Crystal & Space group & Theory & Zero-point vibrational energy [meV/atom] \\
\hline
Tl3SbS3 & R3m & ML-r2SCAN & 21.5 \\
SiSnTe$_{3}$ & P$\bar{3}$1m, no. 162 & ML-r²SCAN+rVV10 & 25.3 \\
AsAuSi & R3m, no. 160 & ML-r2SCAN & 37.7 \\
AsFeMnO$_{3}$Sr$_{2}$ & P4/nmm, no. 129 & ML-r2SCAN & 44.9 \\
CaGa$_{10}$O$_{16}$ & R3m, no. 160 & ML-r²SCAN+U & 70.9 \\
RbCa3 & I-4m2 & ML-r2SCAN & 17.1 \\
Mg$_{3}$O$_{8}$TiZn$_{3}$ & R3m, no. 160 & ML-r2SCAN & 67.3 \\
Ge3Zn2Sc2O5S2 & I4/mmm & ML-r2SCAN & 51.6 \\
Pt$_{3}$S$_{6}$Sr$_{2}$U & C2/c, no. 15 & ML-r2SCAN & 33.2 \\
AsBeMgP$_{4}$Si$_{3}$ & Cm, no. 8 & ML-r2SCAN & 57.9 \\
GeHfSe & P4/nmm, no. 129 & ML-r²SCAN+rVV10 & 29.7 \\
ordered Sr$_{0.625}$Ca$_{0.375}$Te & R$\bar{3}$m, no. 166 & ML-r²SCAN+rVV10 & 19.9 \\
Re2Ba & P-31m & ML-r2SCAN & 20.3 \\
MgSnTe$_{4}$Zn$_{2}$ & P$\bar{4}$2m, no. 111 & ML-r²SCAN+rVV10 & 22.6 \\
Cr$_{2}$CsGdO$_{8}$ & I$\bar{4}$, no. 82 & ML-r2SCAN & 70.5 \\
Co$_{2}$SbSc & Fm$\bar{3}$m, no. 225 & ML-r2SCAN & 34.4 \\